Estimates for ideal, clean interfaces

Calculations on cubic ThSe(100) on cubic PbTe(100) with ML-estimated r²SCAN+rVV10 (remark: this method failed a lab check: work of separation) yield an ideal work of separation (W_sep) of 0.9 J m-2.

With ML-estimated r²SCAN+rVV10, we obtain for R-3m Bi2Te3(0001) on P-3m1 SrZn2As2(0001) an ideal work of separation (W_sep) of 0.47 J m-2.

Calculations on monoclinic Pt₆Si₅(001) on orthorhombic Zn₂SnO₄(101) [spinel (111)] with ML-estimated r²SCAN+rVV10 (remark: this method failed a lab check: work of separation) yield an ideal work of separation (W_sep) of 2.01 J m-2.

Calculations on orthorhombic Ta₅B₆(010) on cubic NaF(100) with ML-estimated r²SCAN+rVV10 (remark: this method failed a lab check: work of separation) yield an ideal work of separation (W_sep) of 0.82 J m-2.